Estimates, from a fitted model

ML-estimated fundamental band gap [eV]
Mn2BiPO6, 3.1
InNiGeSe<sub>4</sub>, 1.2
EuV<sub>2</sub>W<sub>0.06</sub>Bi<sub>0.94</sub>O<sub>8</sub> (I4<sub>1</sub>/amd, No. 141), 2.6
Hg<sub>3</sub>Se<sub>0.6</sub>Te<sub>1.4</sub>Cl<sub>2</sub>, 2.4
PbI0.4Br1.6, 3.2
CuGeN<sub>2</sub>, 1.4
K<sub>5</sub>Sm<sub>2</sub>Si<sub>4</sub>O<sub>13</sub>F (P2<sub>1</sub>/m, No. 11), 6.3
Na<sub>3</sub>NdSb<sub>2</sub>, 0.75
Tl0.6Cu0.4Se, 0.8
HgBrF, 3.0
Si<sub>0.98</sub>Zr<sub>0.02</sub>O<sub>2</sub>, 8.1
Na<sub>2.8</sub>Y<sub>0.8</sub>Nb<sub>0.2</sub>Cl<sub>6</sub>, 3.1
Ca<sub>0.03</sub>Mn<sub>3.97</sub>P<sub>6</sub>Li<sub>12</sub>O, 1.4
Zn<sub>7</sub>Bi<sub>4</sub>Se<sub>13</sub>, 1.2
Rb2KIS4, 2.7
Ca<sub>6</sub>SiP<sub>6</sub>Cl<sub>2</sub>O<sub>22</sub>, 7.3
Lu(AgS)<sub>3</sub>, 1.7
P4I3ClO4, 2.9
RbV<sub>3</sub>Cu<sub>5</sub>O<sub>13</sub>, 1.8
Cs2WO4, 5.4
Cu<sub>2.96</sub>H<sub>0.04</sub>N<sub>0.98</sub>O<sub>0.05</sub>, 1.3
CO<sub>5</sub>N<sub>2</sub>SnBr<sub>3</sub>, 3.0
Zn<sub>9</sub>Fe<sub>7</sub>SbCl<sub>6</sub>O<sub>19</sub>, 2.2
LiIn(SiSe<sub>3</sub>)<sub>2</sub>, 2.4
Ti0.25W0.75Se2, 0.80
Ba<sub>3</sub>Er<sub>1.84</sub>La<sub>0.16</sub>P<sub>4</sub>S<sub>16</sub>, 3.3
MnSbH<sub>9</sub>F<sub>3</sub>Cl<sub>3</sub>, 4.5
InSb0.1P0.9, 1.1
Li<sub>18</sub>Cd<sub>3</sub>Ga<sub>4</sub>Se<sub>4</sub>S<sub>14</sub>, 3.4
BaBiO<sub>2</sub>Br, 3.5
BeAs<sub>4</sub>, 0.79
GaSb0.34P0.66, 1.7